ML-r²SCAN gives barium cobalt palladium antimonide (BaCoPdSb2) [P4/nmm, tetragonal] a position of the reflectivity dip of 467 nm. ML-r²SCAN gives La2Pd3CoGa2 intermetallic [P3m1, trigonal] a position of the reflectivity dip of 481 nm. ML-r²SCAN gives YAgAuIn [F-43m] a position of the reflectivity dip of 424 nm. ML-r²SCAN predicts that Y2Mg2Ni intermetallic [I4/mmm, tetragonal] has a position of the reflectivity dip of 473 nm. ML-r²SCAN gives Bi1 O1 Ru2 [Fm-3m, cubic] a position of the reflectivity dip of 488 nm. ML-r²SCAN predicts that strontium magnesium copper silicide (SrMgCu2Si2) [P-3m1, trigonal] has a position of the reflectivity dip of 610 nm. ML-r²SCAN gives Au2 Fe1 Sc2 Sr2 Zn1 [P4/mmm, tetragonal] a position of the reflectivity dip of 528 nm. ML-r²SCAN gives Sc4NbIn12 [Im-3m] a position of the reflectivity dip of 463 nm. ML-r²SCAN gives Sr3RuMg4 intermetallic [P4/mmm, tetragonal] a position of the reflectivity dip of 585 nm. ML-r²SCAN predicts that Y3Mg2Al4 intermetallic [C2/m, monoclinic] has a position of the reflectivity dip of 506 nm. ML-r²SCAN predicts that Ti4TaRh5 intermetallic [P4/mmm, tetragonal] has a position of the reflectivity dip of 496 nm. ML-r²SCAN gives Fe2YCa [Fm-3m] a position of the reflectivity dip of 502 nm. ML-r²SCAN gives Al2 Au12 Ga5 La6 Zn2 [P4mm, tetragonal] a position of the reflectivity dip of 516 nm. ML-r²SCAN gives Rh2MoAg [P4/mmm] a position of the reflectivity dip of 490 nm. ML-r²SCAN predicts that TiAgZn4 intermetallic [P6/mmm, hexagonal] has a position of the reflectivity dip of 470 nm. ML-r²SCAN gives Ge5 Hf3 N8 [R-3m, rhombohedral] a position of the reflectivity dip of 495 nm.